Estimates, from a fitted model

For each compound: ML-estimated volume modulus [GPa]; ML-estimated hardness [gigapascals]; ML-estimated atomic volume Ω [Å³]; ML-estimated Debye temperature [K]; ML-estimated thermal conductivity [W m⁻¹ K⁻¹]
Ni$_2$Sn$_3$O$_8$: 181 8.6 11.4 481 8.9
Ba$_2$CaCu$_2$(BiO$_4$)$_2$: 65 4.55 15.4 300 1.59
Rb$_2$LaPrSO$_4$: 54 3.59 21 271 1.05
EuBa$_3$B$_6$S$_{12}$Se: 37.6 2.96 22 252 1.33
Sc$_2$MnSrO$_6$ (P2$_1$/c): 159 10.0 11.5 554 2.53
Ti$_{0.8276}$Ag$_{0.0084}$Nb$_{0.228}$Al$_{0.936}$: 118 4.94 16.5 512 19.4
Mg$_{0.98}$Fe$_{0.02}$O$_2$H$_2$: 42.1 3.62 8.1 578 13.6
LiCa2Ga0.08Cr1.92F11: 62 4.06 12.8 441 1.94
LaV$_2$: 68 2.54 21 180 7.0
KC$_6$: 94 11.8 12.0 544 62
Mo$_{0.03}$W$_{0.97}$O$_3$: 110 7.8 13.8 396 7.0
Hf$_4$Pt$_2$N: 216 9.7 16.7 233 3.41
Tl1.72Cd0.28Mn2O7: 196 8.7 11.3 373 2.88
CeSiS$_4$: 52 3.01 23 293 1.62
MnCu$_2$GeO$_5$: 112 6.4 11.4 415 3.57
Ge3Rh0.08Ru1.92: 175 7.5 15.0 417 4.22